Output of a DFT surrogate for real and hypothetical materials (not simulated directly)

Task: estimate the ML-r2SCAN with HSE06 band edges result for CuS2/N-terminated diamond (111) (remark: this method failed a lab check).
Answer: electron Schottky barrier 1.03 eV

Task: estimate the ML-r2SCAN with HSE06 band edges result for Sc2Sb on Si(111) (remark: this method failed a lab check).
Answer: electron Schottky barrier 0.21 eV

Task: estimate the ML-r2SCAN with HSE06 band edges result for VPd3 on 6H-SiC(0001) (remark: this method failed a lab check).
Answer: electron Schottky barrier 1.40 eV

Task: estimate the ML-r2SCAN with HSE06 band edges result for TiNi3/Ga2AsP (001) (remark: this method failed a lab check).
Answer: electron Schottky barrier 1.02 eV

Q: What does ML-r2SCAN with HSE06 band edges give for RhPb2/ZnO (10-10) (remark: this method failed a lab check)?
A: The electron Schottky barrier is 0.02 eV.

Q: What does ML-r2SCAN with HSE06 band edges give for ScNi2/H-terminated diamond (110) (remark: this method failed a lab check)?
A: The electron Schottky barrier is 4.34 eV.

Q: What does ML-r2SCAN with HSE06 band edges give for La4Rh3/Ge (110) (remark: this method failed a lab check)?
A: The electron Schottky barrier is 0.58 eV.

Task: estimate the ML-r2SCAN with HSE06 band edges result for Zr2Pd on F-terminated diamond(001) (remark: this method failed a lab check).
Answer: electron Schottky barrier 0.45 eV